Estimates, from a fitted model

# ML-estimated band gap [eV]; ML-estimated heat of formation [eV atom⁻¹]
SrAl$_{0.9}$O$_{0.1}$H$_5$ = 3.97 -0.40
ErBiS2O9 = 4.19 -2.03
Bi$_{1.29}$Sb$_{0.71}$O$_3$ = 2.81 -1.33
CsCu$_{0.96}$Ag$_{0.04}$ZrS$_3$ = 1.40 -1.46
Sc$_3$NaP$_2$S$_{10}$ (I4$_1$/a, tetragonal) = 2.49 -1.34
Li5Rb2Cl7 = 8.46 -2.16
AuSBr = 1.88 -0.11
Y6Pd2S3O8 = 1.88 -2.99
Sr2CuS0.97W0.03O6 = 2.79 -2.34
In$_{1.66}$Bi$_{0.34}$O$_3$ = 3.08 -1.75
SrSeF = 1.96 -2.88
La$_3$SiLiSe$_7$ = 2.35 -1.80
Ga$_{0.995}$Si$_{0.005}$S (P6$_3$mc, hexagonal) = 2.68 -1.07
NaBi2Sb2.7As0.3O11 = 3.33 -1.60
Sm2TeP2S2 = 1.15 -1.52
NiZn(CS3)2 = 2.04 -0.29
Cs$_2$HgTe$_2$H$_4$O$_2$ = 1.90 -0.83
CdS$_{0.14}$Te$_{0.86}$ = 1.44 -0.54
La$_5$Ba$_{6.33}$S$_{6.3}$Cd$_{0.7}$O$_4$ = 1.98 -2.52
Cu$_2$Zn$_{0.66}$Cd$_{0.34}$SnS$_4$ = 1.43 -0.57
WSe$_{0.08}$S$_{1.92}$ = 2.04 -0.88
aluminum monosulfide = 2.64 -1.22
Na$_2$SeS$_3$ = 2.29 -0.72
TlInSnS4 = 2.00 -0.58